Machine-learning estimates, not calculations

Task: estimate the surrogate DFT-r2SCAN result for Ga migration by the interstitial mechanism in SiO2 (space group P3221) (α-quartz, charge +3).
Answer: migration barrier 0.19 eV

Q: What does ML-predicted DFT-r2SCAN give for Crᵢ migration in diamond-cubic silicon (space group Fd-3m, no. 227) (charge state 0)?
A: The migration barrier is 0.85 eV.

Task: estimate the ML-DFT-r2SCAN result for vanadium migration by the interstitial mechanism in GaSb (space group F-43m) (zinc-blende, charge 0).
Answer: migration barrier 0.91 eV

Q: What does ML-predicted DFT-r2SCAN give for Cuᵢ migration in θ-alumina (space group C2/m, no. 12) (charge state 0)?
A: The migration barrier is 0.1 eV.